Machine-learning estimates, not calculations

Formula & Space group & Case & Functional & Remark & Result \\
\hline
α-quartz SiO$_{2}$ & P3$_{2}$21 & V$_{O}$–Ca$_{Si}$ center & estimated hybrid DFT (HSE06) & shallow levels aren't counted & transition level ε(+1/0) measured down from the CBM 5.69 eV \\
wurtzite GaN & P63mc & Hf on Ga's site next to a vacancy of Ga & estimated hybrid DFT (HSE06) & shallow levels aren't counted & transition level ε(−1/−2) measured down from the CBM 1.37 eV \\
AlN & - & P$_{Al}$–Ca$_{Al}$ center & ML-hybrid DFT (HSE06) & shallow levels aren't counted & transition level ε(+2/+1) measured down from the CBM 5.34 eV \\
MgO & - & Mn$_{Mg}$–Cu$_{Mg}$ center & surrogate hybrid DFT (HSE06) & shallow levels aren't counted & transition level ε(+3/+2) measured down from the CBM 6.16 eV \\
monoclinic ZrO$_{2}$ & - & Zn$_{Zr}$–Nb$_{Zr}$ center & ML-predicted hybrid DFT (HSE06) & shallow levels aren't counted & transition level ε(−1/−2) measured down from the CBM 0.96 eV \\